Surrogate-model predictions

InTe(100) [Fm-3m]/Zr(0001) [P6<sub>3</sub>/mmc] stack
functional: surrogate r2SCAN+rVV10
work per unit area to separate the interface into two free surfaces: 2.38 J m⁻²

BiGaO<sub>3</sub>(100) [Pcca]/MgSiN<sub>2</sub>(010) [Pna2<sub>1</sub>] stack
functional: surrogate r2SCAN+rVV10
work per unit area to separate the interface into two free surfaces: 1.97 J m⁻²

Al(111) on C-ended Ti3AlC(001) (antiperovskite structure)
functional: surrogate r2SCAN+rVV10
remark: this method has passed no lab check, and failed one on pairs that react
reversible work per unit area to separate the interface into two free surfaces: 2.69 J m⁻²

MgH<sub>2</sub>(100) [P4<sub>2</sub>/mnm]/LiTaO<sub>3</sub>(11-20) [R3c] stack
functional: surrogate r2SCAN+rVV10
work per unit area to separate the interface into two free surfaces: 2.09 J m⁻²

Mn<sub>5</sub>Ge<sub>3</sub>(10-10) [P6<sub>3</sub>/mcm]/LaPb<sub>3</sub>(100) [Pm-3m] stack
functional: surrogate r2SCAN+rVV10
work per unit area to separate the interface into two free surfaces: 1.68 J m⁻²

ZnSnAs<sub>2</sub>(110) [I-42d]/ZnCr<sub>2</sub>O<sub>4</sub>(110) [Fd-3m] stack
functional: surrogate r2SCAN+rVV10
work per unit area to separate the interface into two free surfaces: 1.3 J m⁻²

I4mm BaSrTi2O6(110) [perovskite (100)] on Pnma SrZrO3(101)
functional: surrogate r2SCAN+rVV10
work per unit area to separate the interface into two free surfaces: 3.01 J m⁻²

InS(100) [Pnnm]/TmOI(001) [P4/nmm] stack
functional: surrogate r2SCAN+rVV10
work per unit area to separate the interface into two free surfaces: 0.2 J m⁻²

Er(10-11) [P6<sub>3</sub>/mmc]/AlTi<sub>4</sub>N<sub>3</sub>(0001) [P6<sub>3</sub>/mmc] stack
functional: surrogate r2SCAN+rVV10
work per unit area to separate the interface into two free surfaces: 3.26 J m⁻²

SrCaSi(100) [Pnma]/MgTe(10-10) [P6<sub>3</sub>mc] stack
functional: surrogate r2SCAN+rVV10
work per unit area to separate the interface into two free surfaces: 0.93 J m⁻²

Dy(10-11) [P6<sub>3</sub>/mmc]/ZrSi<sub>2</sub>(021) [Cmcm] stack
functional: surrogate r2SCAN+rVV10
work per unit area to separate the interface into two free surfaces: 2.83 J m⁻²

P6222 TaGe2(10-11) on Pnma Ru2Si(100)
functional: surrogate r2SCAN+rVV10
work per unit area to separate the interface into two free surfaces: 4.55 J m⁻²

P63/mmc Ti3SiC2(0001) on Fm-3m LuS(100)
functional: surrogate r2SCAN+rVV10
work per unit area to separate the interface into two free surfaces: 2.49 J m⁻²

Pd<sub>3</sub>Te<sub>2</sub>(110) [Cmcm]/KDyS<sub>2</sub>(0001) [R-3m] stack
functional: surrogate r2SCAN+rVV10
remark: this method failed a lab check: work of separation
work per unit area to separate the interface into two free surfaces: 0.51 J m⁻²

ThGe(100) [Fm-3m]/PdGa(100) [P2<sub>1</sub>3] stack
functional: surrogate r2SCAN+rVV10
work per unit area to separate the interface into two free surfaces: 2.01 J m⁻²

Mg(10-10) [P6<sub>3</sub>/mmc]/CaCl<sub>2</sub>(010) [Pnnm] stack
functional: surrogate r2SCAN+rVV10
remark: this method failed a lab check: work of separation
work per unit area to separate the interface into two free surfaces: 0.26 J m⁻²

film of Pd(001) on Mo<sub>2</sub>C(111) (ζ-Fe2N structure)
functional: surrogate r2SCAN+rVV10
remark: this method has passed no lab check, and failed one on pairs that react
reversible work per unit area to separate the interface into two free surfaces: 4 J m⁻²

Ta<sub>2</sub>Se<sub>3</sub>(10-1) [P2<sub>1</sub>/m]/Rh<sub>2</sub>P(111) [Fm-3m] stack
functional: surrogate r2SCAN+rVV10
work per unit area to separate the interface into two free surfaces: 1.07 J m⁻²

Ta(111) [Im-3m]/Bi<sub>2</sub>Se<sub>3</sub>(0001) [R-3m] stack
functional: surrogate r2SCAN+rVV10
remark: this method failed a lab check: work of separation
work per unit area to separate the interface into two free surfaces: 2.93 J m⁻²

RuB<sub>2</sub>(001) [Pmmn]/InBr(010) [Cmcm] stack
functional: surrogate r2SCAN+rVV10
remark: this method failed a lab check: work of separation
work per unit area to separate the interface into two free surfaces: 1.52 J m⁻²

ErMg(110) [Pm-3m]/Cs<sub>2</sub>SnCl<sub>6</sub>(110) [Fm-3m] stack
functional: surrogate r2SCAN+rVV10
remark: this method failed a lab check: work of separation
work per unit area to separate the interface into two free surfaces: 1.73 J m⁻²

Pm-3m LaSn3(110) on Cmmm Ta5B6(010)
functional: surrogate r2SCAN+rVV10
work per unit area to separate the interface into two free surfaces: 2.5 J m⁻²

film of Zn(0001) on PbF<sub>2</sub>(110) (fluorite structure)
functional: surrogate r2SCAN+rVV10
remark: this method failed a lab check: a work of adhesion's change between two substrates
reversible work per unit area to separate the interface into two free surfaces: 0.34 J m⁻²

Fd-3m Ti2C(111) on P6/mmm LaZn5(0001)
functional: surrogate r2SCAN+rVV10
work per unit area to separate the interface into two free surfaces: 3.96 J m⁻²